Surrogate-model predictions

Within ML-predicted r2SCAN+rVV10, a Be(0001)/MnP-structured NiSi(011) stack (remark: this method has passed no lab check, and failed one on pairs that react) is found to have a work of separation of 2.72 J/m². I4/mmm Rb2HgO2(101) on a P-3m1 CaMg2Bi2(0001) substrate was studied in ML-predicted r2SCAN+rVV10, where its work of separation equals 0.78 J/m². Immm Ti3B4(001) on R-3m Cs2O(0001) was studied in ML-predicted r2SCAN+rVV10 (remark: this method failed a lab check: work of separation), where its work of separation equals 0.31 J/m². Cmcm HfGe2(010) on an Im-3m Mo(100) substrate was studied in ML-predicted r2SCAN+rVV10, where its work of separation equals 4.09 J/m². P6/mmm MgB2(10-11) on an Im-3m W(110) substrate was studied in ML-predicted r2SCAN+rVV10, where its work of separation equals 4.4 J/m². F-43m ZnSe(110) on a P-3m1 SrMg2N2(0001) substrate was studied in ML-predicted r2SCAN+rVV10, where its work of separation equals 0.59 J/m². I4/mcm Fe2B(101) on a R-3m Pt2Te3(0001) substrate was studied in ML-predicted r2SCAN+rVV10, where its work of separation equals 1.19 J/m². Pnma Cr3C2(001) on a P6/mmm TiB2(10-12) substrate was studied in ML-predicted r2SCAN+rVV10, where its work of separation equals 4.7 J/m². Within ML-predicted r2SCAN+rVV10, Fm-3m NiSi2(110) on a P21/c Ca3WO6(001) substrate (remark: this method failed a lab check: work of separation) is found to have a work of separation of 1.31 J/m². Pnma Ru4Si3(001) on a P63/mmc Dy(10-10) substrate was studied in ML-predicted r2SCAN+rVV10, where its work of separation equals 3.85 J/m². Within ML-predicted r2SCAN+rVV10, I-42d CuGaS2(110) on Fm-3m Rb2TeCl6(110) is found to have a work of separation of 0.35 J/m². Within ML-predicted r2SCAN+rVV10, Im-3m W(110) on a P42/mnm CoF2(110) substrate (remark: this method failed a lab check: work of separation) is found to have a work of separation of 1.23 J/m². Pnma PtGe(011) on a P-3m1 Zr5Te6(10-10) substrate was studied in ML-predicted r2SCAN+rVV10, where its work of separation equals 1.15 J/m². F-43m ScPtSb(110) on a P42/ncm AuI(001) substrate was studied in ML-predicted r2SCAN+rVV10, where its work of separation equals 0.59 J/m². Within ML-predicted r2SCAN+rVV10, C2/m NbSb2(001) on a F-43m BN(110) substrate (remark: this method failed a lab check: work of separation) is found to have a work of separation of 1.87 J/m². Within ML-predicted r2SCAN+rVV10, I-42d CuGaS2(110) on an Immm LiC(112) substrate is found to have a work of separation of 0.98 J/m².